tetragonal LiSr2SbO in P4/mmm was studied in ML-HSE06, where its predicted smallest direct gap equals 0.9 eV.
Within ML-HSE06, orthorhombic Na6Li6Ti3Si3S16 in Pbam is found to have a predicted smallest direct gap of 2.0 eV.
Within ML-r2SCAN+rVV10, monoclinic La2HgTe4 in C2/m is found to have a predicted smallest direct gap of 1.3 eV.
triclinic K4LiSnTe in P-1 was studied in ML-HSE06, where its predicted smallest direct gap equals 0.9 eV.
monoclinic Sr2TlV3O11 in P21/c was studied in ML-r2SCAN+U, where its predicted smallest direct gap equals 3.0 eV.
monoclinic CsLiGe2F6 in C2/c was studied in ML-r2SCAN, where its predicted smallest direct gap equals 4.6 eV.
triclinic AsO5Br in P1 was studied in ML-r2SCAN+rVV10, where its predicted smallest direct gap equals 2.6 eV.
triclinic Cs2Li2SiO4 in P-1 was studied in ML-HSE06, where its predicted smallest direct gap equals 5.8 eV.